formula & symmetry & case & functional & remark & result \\
\hline
MnSnTeO6 & P-31c & - & ML-r²SCAN+U, averaged at 300 K & - & mean hole effective mass m$_{h}$* 8 m0 \\
Ba$_{4}$Sr$_{3}$Au & P4/mmm, no. 123 & - & ML-r2SCAN & - & modulus of rigidity 7 GPa \\
ScNi$_{3}$Al$_{9}$ & R32, no. 155 & - & ML-r2SCAN & - & plasma frequency ω$_{p}$ 3.4 eV \\
AgGaSi2P4 & I-42m & at 300 K & ML-r2SCAN & - & isotope-pure lattice thermal conductivity (LTC) 12 W/(m K) \\
Pd(100) deposited on CrO$_{2}$(110), lattice match 4 & - & - & ML-r²SCAN+rVV10 & this method failed a lab check & W$_{sep}$ 2.0 J/m2 \\
Ba2AmHfO6 & Pm & - & ML-r2SCAN & - & effective mass of electrons 6 m0 \\
Sc$_{2}$Si$_{2}$O$_{7}$(111) with a Hf(0001) overlayer & - & - & ML-r²SCAN+rVV10 with HSE06 band edges & - & electron injection barrier 1.6 eV \\
amorphous Zn69Ga21Sn10 oxide & - & - & ML-r²SCAN+rVV10 & a learned potential made the glass & density 5.6 g cm⁻³ \\
bilayer MnSe$_{2}$Ni$_{2}$ & - & - & ML-r²SCAN+rVV10 & this method failed a lab check & work of separation W$_{sep}$ 0.42 J/m2 \\
C12H8CuN5Sn2 & P-1 & - & ML-r²SCAN+rVV10 & - & modulus of rigidity 6 GPa \\
amorphous ZrO$_{2}$–Bi$_{3}$Ru interface & - & - & ML-r2SCAN & a learned potential made the glass & work per unit area to separate the interface without relaxation 0.1 J/m2 \\
TiGe & P2$_{1}$3, no. 198 & - & ML-r2SCAN & - & enthalpy of formation -0.5 eV/atom \\